Lab notebook, p. 12: Ga$_{1.9}$Cu$_{0.04}$S$_{2.96}$, ML-estimated phonon thermal conductivity = 4.67 W m⁻¹ K⁻¹
Lab notebook, p. 12: YBi$_2$, ML-estimated mean atomic volume = 28 Å³ per atom
Lab notebook, p. 12: C$_2$MnN$_2$Se$_2$, ML-estimated fundamental gap = 3.8 electron volts
Lab notebook, p. 12: Ca$_3$PS$_4$Cl (P6$_3$mc, hexagonal), ML-estimated out-of-plane lattice constant = 6.2 Å
Lab notebook, p. 12: Ce$_{0.52}$Gd$_{0.48}$, ML-estimated bulk modulus = 29.1 GPa
Lab notebook, p. 12: CoI$_3$, ML-estimated enthalpy of formation ΔH_f = -0.30 eV per atom
Lab notebook, p. 12: Cu1 Sr1 Te3 Y1, ML-estimated fundamental gap = 0.70 electron volts
Lab notebook, p. 12: NbBi$_4$BrS$_8$, ML-estimated fundamental gap = 1.2 electron volts
Lab notebook, p. 12: CuRu, ML-estimated melting point = 1114 K
Lab notebook, p. 12: LiGd0.98Dy0.02F4, ML-estimated thermal conductivity = 0.050 W/(cm K)
Lab notebook, p. 12: HfNbTiNiC$_4$, ML-estimated hardness = 675 HV
Lab notebook, p. 12: Cu$_8$GeMoSe$_7$S, ML-estimated thermal conductivity = 0.009 W/(cm K)
Lab notebook, p. 12: Rb$_3$CeBr$_6$, ML-estimated melting point = 942 K
Lab notebook, p. 12: RbCuN$_2$, ML-estimated highest phonon frequency = 1641 cm⁻¹
Lab notebook, p. 12: CsGa$_3$GeO$_7$, ML-estimated mean atomic volume = 12.9 Å³ per atom
Lab notebook, p. 12: Ir$_4$Si$_5$, ML-estimated bulk modulus = 251 GPa